At the ML model of the study of adsorption in HSE06+D4 (starting from r2SCAN+rVV10's structures) level, Zr₃Pd₂ (201) [P4/mbm, #127] shows a HSE06-D4 adsorption energy of CO of -3.26 eV.